These calculated values have been blurred a little, so none is exact.

For Fe in place of Al or Ga at the interface of Al0.25Ga0.75As on GaAs(001) (1.56×10¹⁴ per cm²), the shift in band alignment of Al0.25Ga0.75As with respect to GaAs at the approximate DFT-r2SCAN level of theory is about 0.03 eV.
Approximate DFT-r2SCAN puts the shift in band alignment of Al0.5Ga0.5As with respect to GaAs for P in place of As at the interface of Al0.5Ga0.5As on GaAs(001) (1.56×10¹⁴ per cm²) at 0.00 eV.
Estimated band alignment shift δ(E_Ge − E_Si) for Pb in place of Ge or Si at the interface of Ge on Si(001) (1.69×10¹⁴ per cm²) (approximate DFT-r2SCAN): -0.03 eV.
Using approximate DFT-HSE06, we find that the shift in band alignment of In0.25Ga0.75N with respect to GaN for P substituting for N at the In0.25Ga0.75N/GaN(0001) heterointerface (sheet concentration of 2.85×10¹⁴ atoms/cm²) is about -0.18 eV.
As for Pb in place of Ge or Si at the interface of Si0.5Ge0.5 on Si(110) (1.19×10¹⁴ per cm²) (remark: the alloy is an ordered stand-in), the change in the band offsets of Si0.5Ge0.5 relative to Si with approximate DFT-HSE06 comes out at about -0.02 eV.
At the approximate DFT-r2SCAN level, the change in the band offsets of Si0.5Ge0.5 relative to Ge for the Si0.5Ge0.5/Ge(001) heterojunction with an interfacial Ge or Si atom replaced by C (sheet concentration of 0.78×10¹⁴ atoms/cm²) (remark: the alloy is an ordered stand-in) is about 0.0 eV.
Question: For Sb substituting for As at the Al0.25Ga0.75As/GaAs(001) heterointerface (sheet concentration of 1.56×10¹⁴ atoms/cm²), what is the shift in band alignment of Al0.25Ga0.75As with respect to GaAs in approximate DFT-HSE06? Answer: 0.0 eV.
The approximate DFT-r2SCAN prediction for the band alignment shift δ(E_Ge − E_Si) of C incorporated on Ge or Si sites at the boundary between the Ge layer and the underlying Si(001) (sheet concentration of 0.84×10¹⁴ atoms/cm²) is about -0.02 eV.
As for Sb substituting for As at the AlAs/GaAs(001) heterointerface (sheet concentration of 0.78×10¹⁴ atoms/cm²), the shift in band alignment of AlAs with respect to GaAs with approximate DFT-r2SCAN comes out at -0.01 eV.
In this work, the shift in band alignment of In0.5Al0.5P with respect to In0.5Ga0.5P for Fe in place of Al, Ga or In at the interface of In0.5Al0.5P on In0.5Ga0.5P(001) (1.55×10¹⁴ per cm²) at the approximate DFT-r2SCAN level is 0.00 eV.
The approximate DFT-r2SCAN shift in band alignment of Al0.5Ga0.5As with respect to GaAs for Sc in place of Al or Ga at the interface of Al0.5Ga0.5As on GaAs(001) (0.78×10¹⁴ per cm²) is about 0.01 eV.
The predicted shift in band alignment of In0.25Ga0.75N with respect to GaN for Al incorporated on Ga or In sites at the In0.25Ga0.75N/GaN(0001) heterojunction interface (sheet concentration of 0.71×10¹⁴ atoms/cm²), using approximate DFT-r2SCAN, is about 0.01 eV.
For reference, the approximate DFT-r2SCAN shift in band alignment of AlAs with respect to GaAs for Sb substituting for As at the AlAs/GaAs(001) heterointerface (sheet concentration of 0.78×10¹⁴ atoms/cm²) is about -0.01 eV.
The predicted shift in band alignment of In0.25Ga0.75As with respect to GaAs for Sb in place of As at the interface of In0.25Ga0.75As on GaAs(001) (1.56×10¹⁴ per cm²), using approximate DFT-HSE06, is about 0.0 eV.
Approximate DFT-HSE06 shift in band alignment of In0.25Ga0.75As with respect to GaAs for Al in place of Ga or In at the interface of In0.25Ga0.75As on GaAs(001) (1.56×10¹⁴ per cm²): about 0.0 eV.
When the In0.5Al0.5As/In0.5Ga0.5As(001) heterojunction with an interfacial Cl interstitial (sheet concentration of 1.44×10¹⁴ atoms/cm²) is treated with approximate DFT-HSE06, the shift in band alignment of In0.5Al0.5As with respect to In0.5Ga0.5As is about -0.06 eV.
